Task: estimate the ML-HSE06 result for TiYTe (space group Immm).
Answer: predicted band gap 0.00 eV

Task: estimate the ML-HSEsol result for SnCd7Rb24Br40 (space group I-4m2, No. 119).
Answer: predicted band gap 3.46 eV

Q: What does ML-HSE06 give for Ba4Si2PtO10 (space group Cmce)?
A: The predicted band gap is 3.79 eV.

Q: What does ML-HSE06 give for NiRb3O2 (space group P4_2/mnm, No. 136)?
A: The predicted band gap is 2.55 eV.

Q: What does ML-HSE06 give for CsSm(SeO3)I2 (space group P21/m) (remark: 4f levels left out)?
A: The predicted band gap is 4.68 eV.

Q: What does ML-HSE06 give for IrPAs (space group C2/m, No. 12)?
A: The predicted band gap is 1.00 eV.

Task: estimate the ML-HSE06 result for C12H30I4As2 (space group C2/m, No. 12).
Answer: predicted band gap 3.59 eV

Q: What does ML-HSE06 give for NpB4F16 (space group P4_2/nmc, No. 137)?
A: The predicted band gap is 4.46 eV.

Task: estimate the ML-HSE06 result for Sn17Hg2 (space group Fd-3m, No. 227).
Answer: predicted band gap 0.19 eV

Task: estimate the ML-HSE06 result for SrRuO3(O2) (space group C2/m).
Answer: predicted band gap 1.84 eV

Task: estimate the ML-HSEsol result for Ag3Sn3Si2As6 (space group I-43m).
Answer: predicted band gap 0.61 eV

Task: estimate the ML-DD-RSH-CAM result for Ca4SnAl10Zn10 (space group C2/m).
Answer: predicted band gap 0.39 eV

Task: estimate the ML-DD-RSH-CAM with spin-orbit coupling result for Sn2KSbSe6 (space group P-31m, No. 162).
Answer: predicted band gap 1.56 eV

Q: What does ML-GW (G0W0@r²SCAN) give for CoFe3SO8 (space group Cm, No. 8)?
A: The predicted band gap is 1.80 eV.

Task: estimate the ML-DD-r²SCANH with spin-orbit coupling result for WYO4 (space group P-1, No. 2).
Answer: predicted band gap 2.36 eV

Task: estimate the ML-HSE06 result for SnCa12Ge3H2Cl6 (space group P2_1, No. 4).
Answer: predicted band gap 1.23 eV

Task: estimate the ML-HSE06 result for Mo2RhCsO8 (space group P-3m1, No. 164).
Answer: predicted band gap 3.45 eV

Q: What does ML-HSE06 give for AcRa2TlF8 (space group I-4m2, No. 119)?
A: The predicted band gap is 6.14 eV.

Task: estimate the ML-HSE06 result for Cs9Pa3SiPb6S20 (space group Pc, No. 7).
Answer: predicted band gap 2.45 eV

Q: What does ML-HSE06 give for Ga2Rh (space group P2_1/c, No. 14)?
A: The predicted band gap is 0.00 eV.

Q: What does ML-HSE06 give for As2S3 (space group Pmn21)?
A: The predicted band gap is 2.65 eV.

Q: What does ML-HSE06 give for In7Al3KSb4P9 (space group P-1, No. 2)?
A: The predicted band gap is 1.08 eV.

Q: What does ML-DD-r²SCANH with spin-orbit coupling give for Sr3Ge2O7 (space group P2_1/m, No. 11)?
A: The predicted band gap is 7.05 eV.

Task: estimate the ML-HSE06 result for Rb2CuSe2S6 (space group C2/m, No. 12).
Answer: predicted band gap 1.07 eV